A (017) slab of orthorhombic CaMg<sub>5</sub>Cu<sub>2</sub> in Immm, orthorhombic was studied in ML-RPBE, where its energy of adsorption of OH (GGA-RPBE) equals -1.60 eV.
The (111) surface of Ga2Mn2O7 in Fd-3m was studied in ML-RPBE, where its RPBE adsorption energy of H equals -1.57 eV.
A (10-10) slab of hexagonal Zr<sub>5</sub>Sn<sub>3</sub>H in P6<sub>3</sub>/mcm, hexagonal was studied in an ML model of the study of adsorption in HSE06+D4 (starting from r2SCAN's structures), where its ΔE<sub>ads</sub>(NH<sub>3</sub>) at the HSE06-D4 level equals -1.28 eV.
Within ML-RPBE, a (111) slab of cubic GdCd in Pm-3m, cubic is found to have a RPBE adsorption energy of H of -0.55 eV.